Estimated by a model fitted to DFT

Within surrogate r2SCAN+rVV10, the Fe(100) [Im-3m]/Be(0001) [P6_3/mmc] interface is found to have a work of separation of 4.17 J/m².
the Cu(100) [Fm-3m]/LaNi2(110) [Fd-3m] interface was studied in surrogate r2SCAN+rVV10, where its work of separation equals 3.25 J/m².
the Co2FeAl(110) [Fm-3m]/GeO2(100) [P4_2/mnm] interface was studied in surrogate r2SCAN+rVV10 (remark: this method failed a lab check: work of separation), where its work of separation equals 1.45 J/m².
Within surrogate r2SCAN+rVV10, the NbN(10-12) [P-6m2]/InAs(110) [F-43m] interface (remark: this method failed a lab check: work of separation) is found to have a work of separation of 2.52 J/m².
Within surrogate r2SCAN+rVV10, the NbAs2(001) [C2/m]/Y2GeO5(20-1) [C2/c] interface (remark: this method failed a lab check: work of separation) is found to have a work of separation of 1.36 J/m².
Within surrogate r2SCAN+rVV10, the TiGe2(010) [Fddd]/MgNb2O6(100) [Pbcn] interface (remark: this method failed a lab check: work of separation) is found to have a work of separation of 0.75 J/m².
the BeS(110) [F-43m]/Nb2O5(100) [C2/c] interface was studied in surrogate r2SCAN+rVV10, where its work of separation equals 1.2 J/m².
Within surrogate r2SCAN+rVV10, the FeSi(100) [P2_13]/LaOBr(001) [P4/nmm] interface is found to have a work of separation of 0.4 J/m².
Within surrogate r2SCAN+rVV10, the Ta2GaC(0001) [P6_3/mmc]/MoO2(001) [P4_2/mnm] interface is found to have a work of separation of 3.52 J/m².
the IrSi(010) [Pnma]/W(100) [Im-3m] interface was studied in surrogate r2SCAN+rVV10, where its work of separation equals 4.64 J/m².
Within surrogate r2SCAN+rVV10, I4/m Ti5Se4(100) on I4/mcm Hf2Ge(112) is found to have a work of separation of 1.72 J/m².
the VN(100) [Fm-3m]/YNi2(100) [Fd-3m] interface was studied in surrogate r2SCAN+rVV10, where its work of separation equals 2.41 J/m².
the Co(100) [Fm-3m]/InF3(01-12) [R-3c] interface was studied in surrogate r2SCAN+rVV10 (remark: this method failed a lab check: work of separation), where its work of separation equals 0.99 J/m².
the Nb2GaC(0001) [P6_3/mmc]/YbIn(100) [Pm-3m] interface was studied in surrogate r2SCAN+rVV10, where its work of separation equals 3.36 J/m².
Within surrogate r2SCAN+rVV10, the Ta2GaC(0001) [P6_3/mmc]/VIr3(110) [Pm-3m] interface is found to have a work of separation of 6.42 J/m².
Within surrogate r2SCAN+rVV10, the Nb2B3(010) [Cmcm]/Mo3Te4(10-11) [R-3] interface is found to have a work of separation of 2.3 J/m².
the V3S(110) [I-42m]/YRh2(110) [Fd-3m] interface was studied in surrogate r2SCAN+rVV10, where its work of separation equals 3.5 J/m².
Cmcm CaAg(010) on Ccce AuSn4(010) was studied in surrogate r2SCAN+rVV10, where its work of separation equals 1.44 J/m².
Within surrogate r2SCAN+rVV10, the MnGa(001) [P4/mmm]/Sm(0001) [P6_3/mmc] interface is found to have a work of separation of 2.7 J/m².
the HfB2(11-20) [P6/mmm]/TiGa3(001) [I4/mmm] interface was studied in surrogate r2SCAN+rVV10, where its work of separation equals 3.91 J/m².
Within surrogate r2SCAN+rVV10, Li(110) on LaInO3(100) (orthorhombic perovskite structure) (remark: this method failed a lab check: a work of adhesion's change between two substrates) is found to have a work of separation of 1.97 J/m².
Within surrogate r2SCAN+rVV10, the NdMg2(111) [Fd-3m]/TbHg(111) [Pm-3m] interface is found to have a work of separation of 2.25 J/m².
Within surrogate r2SCAN+rVV10, the TaC(100) [Fm-3m]/PaAs2(001) [P4/nmm] interface is found to have a work of separation of 1.08 J/m².
the TaSi2(0001) [P6_422]/Sn(110) [I4_1/amd] interface was studied in surrogate r2SCAN+rVV10, where its work of separation equals 2.11 J/m².